Crystal & Method & Remark & Formation energy [eV/atom] \\
\hline
a-Al$_{0.57}$Ta$_{0.43}$O$_{1.428}$N$_{0.335}$ & ML-DFT (r2SCAN) & a learned potential made the glass & -2.61 \\
a-Ti$_{0.56}$Si$_{0.39}$Ta$_{0.05}$O$_{1.35}$N$_{0.45}$ & ML-DFT (r2SCAN) & a learned potential made the glass & -2.42 \\